Surrogate-model predictions

surrogate r²SCAN+rVV10 gives P213 CoSi(100) on Fm-3m LiF(100) (remark: this method failed a lab check: work of separation) an ideal work of separation (W_sep) of 0.36 J m⁻².
surrogate r²SCAN+rVV10 predicts that LuPd (110) [Pm-3m]/YZn (111) [Pm-3m] has an ideal work of separation (W_sep) of 2.23 J m⁻².
surrogate r²SCAN+rVV10 gives MgPd (100) [Pm-3m]/BaF2 (111) [Fm-3m] (remark: this method failed a lab check: work of separation) an ideal work of separation (W_sep) of 0.64 J m⁻².
surrogate r²SCAN+rVV10 predicts that CuAu (001) [P4/mmm]/Ti4O5 (001) [I4/m] has an ideal work of separation (W_sep) of 1.85 J m⁻².
surrogate r²SCAN+rVV10 predicts that LaPb3 (111) [Pm-3m]/Ba2PbO4 (112) [I4/mmm] (remark: this method failed a lab check: work of separation) has an ideal work of separation (W_sep) of 1.94 J m⁻².
surrogate r²SCAN+rVV10 gives I4/mmm Sr2TiO4(001) on R-3m CdCl2(0001) an ideal work of separation (W_sep) of 0.28 J m⁻².
surrogate r²SCAN+rVV10 gives ZrO2 (101) [P4_2/nmc]/Li2CeP2 (0001) [P-3m1] an ideal work of separation (W_sep) of 0.67 J m⁻².
surrogate r²SCAN+rVV10 predicts that Cu2CdSnS4 (001) [I-42m]/Cu3TaSe4 (110) [P-43m] has an ideal work of separation (W_sep) of 0.5 J m⁻².
surrogate r²SCAN+rVV10 gives Tl (0001)/TiSi (210) (FeB structure) (remark: this method has passed no lab check, and failed one on pairs that react) a separation work of 1.18 J m⁻².
surrogate r²SCAN+rVV10 gives SiS2 (100) [Ibam]/BaTiO3 (010) [Amm2] an ideal work of separation (W_sep) of 0.26 J m⁻².
surrogate r²SCAN+rVV10 gives SrBiO3 (10-1) [P2_1/c]/PbSe (110) [Fm-3m] an ideal work of separation (W_sep) of 0.99 J m⁻².
surrogate r²SCAN+rVV10 gives PtS2 (0001) [P-3m1]/SrIn2P2 (0001) [P6_3/mmc] an ideal work of separation (W_sep) of 0.93 J m⁻².
surrogate r²SCAN+rVV10 gives Ti3B4 (001) [Immm]/Cu3NbSe4 (110) [P-43m] (remark: this method failed a lab check: work of separation) an ideal work of separation (W_sep) of 1.82 J m⁻².
surrogate r²SCAN+rVV10 predicts that Ti2O (01-11) [P-3m1]/Li2S (111) [Fm-3m] (remark: this method failed a lab check: work of separation) has an ideal work of separation (W_sep) of 0.7 J m⁻².
surrogate r²SCAN+rVV10 gives WS2 (0001) [P6_3/mmc]/SiC (111)B [F-43m] an ideal work of separation (W_sep) of 0.56 J m⁻².
surrogate r²SCAN+rVV10 predicts that C (110) [Fd-3m]/RbBr (110) [Fm-3m] has an ideal work of separation (W_sep) of 0.42 J m⁻².
surrogate r²SCAN+rVV10 predicts that I-4 Zr3Te(110) on Fm-3m AgCl(110) (remark: this method failed a lab check: work of separation) has an ideal work of separation (W_sep) of 3.13 J m⁻².
surrogate r²SCAN+rVV10 predicts that P4/mbm V3B2(100) on Im-3m Li(111) has an ideal work of separation (W_sep) of 2.51 J m⁻².
surrogate r²SCAN+rVV10 predicts that Ir (100) [Fm-3m]/Nb5N6 (10-12) [P6_3/mcm] has an ideal work of separation (W_sep) of 3.49 J m⁻².
surrogate r²SCAN+rVV10 predicts that Ta3AlC2 (0001) [P6_3/mmc]/CaZnF4 (001) [I4_1/a] (remark: this method failed a lab check: work of separation) has an ideal work of separation (W_sep) of 1.48 J m⁻².
surrogate r²SCAN+rVV10 predicts that NbIr3 (100) [Pm-3m]/MgSc2S4 (100) [Fd-3m] (remark: this method failed a lab check: work of separation) has an ideal work of separation (W_sep) of 2.34 J m⁻².
surrogate r²SCAN+rVV10 gives TmAu (100) [Pm-3m]/Hf2S (0001) [P6_3/mmc] an ideal work of separation (W_sep) of 3.54 J m⁻².
surrogate r²SCAN+rVV10 gives Fd-3m YNi2(100) on Fm-3m ScSb(100) an ideal work of separation (W_sep) of 1.98 J m⁻².
surrogate r²SCAN+rVV10 gives LaYO3 (110) [Pnma]/MgNb2O6 (100) [Pbcn] an ideal work of separation (W_sep) of 1.65 J m⁻².